# Properties predicted by machine learning for real and hypothetical materials

Q: What does ML-HSE06 give for the (100) surface of Sr3BP3 in Pnma (from the bulk band edges)?
A: The ionization potential is 3.66 eV.

Q: What does ML-r2SCAN give for the (221) surface of Sr3Sc(CO3)F7 in Cmcm (from the bulk band edges)?
A: The ionization potential is 7.12 eV.

Q: What does ML-r2SCAN give for a ScZr₃N₅(0 0 1) slab in P2₁/m (from the bulk band edges)?
A: The ionization potential is 5.11 eV.

Task: estimate the ML-r2SCAN result for a Lu₂Mg₃O₆(0001) slab in R3m (from the bulk band edges).
Answer: ionization potential 5.09 eV